Properties predicted by machine learning for real and hypothetical materials

Q: What does ML-r2SCAN+rVV10 give for AlAs6In5S15Se3 (#185)?
A: The average electron effective mass is 0.5 m₀.

Task: estimate the ML-r²SCAN result for AlCa4Ga7O16 (#6).
Answer: average electron effective mass 0.4 m₀

Q: What does ML-r2SCAN+rVV10 give for BrNpO (#166)?
A: The average electron effective mass is 3 m₀.

Q: What does ML-r2SCAN+rVV10 give for Lu2S2BrF (Pmm2)?
A: The average electron effective mass is 0.7 m₀.

Task: estimate the ML-r2SCAN+rVV10 result for C6H14ClNO6 (#4).
Answer: average electron effective mass 7 m₀

Q: What does ML-r2SCAN+rVV10 give for BaLa2ZnSe4S (I4/mcm)?
A: The average electron effective mass is 0.5 m₀.

Task: estimate the ML-r2SCAN+rVV10 result for La3SbTe3 (#161).
Answer: average electron effective mass 0.5 m₀

Task: estimate the ML-r2SCAN+rVV10, without spin-orbit coupling, over all directions result for CaFHO (#186).
Answer: average electron effective mass 0.5 m₀

Task: estimate the ML-r²SCAN result for K2NpTiAgF11 (P213).
Answer: average electron effective mass 47 m₀

Task: estimate the ML-r2SCAN+U result for K2CaVO6 (R-3).
Answer: average electron effective mass 5 m₀

Task: estimate the ML-r²SCAN result for LiTaTeO6 (P1).
Answer: average electron effective mass 0.7 m₀

Q: What does ML-r²SCAN give for Sr2Mg3S5 (I4/mmm)?
A: The average electron effective mass is 0.5 m₀.

Task: estimate the ML-r²SCAN result for O15P4SiY2 (#18).
Answer: average electron effective mass 0.6 m₀

Task: estimate the ML-r²SCAN result for C18H6Mg3O12 (#148).
Answer: average electron effective mass 6 m₀

Q: What does ML-r2SCAN+U+rVV10 give for RbKMn2Br6 (C2/c)?
A: The average electron effective mass is 0.5 m₀.

Task: estimate the ML-r2SCAN+rVV10 result for K2SnTe3 (P-1).
Answer: average electron effective mass 0.8 m₀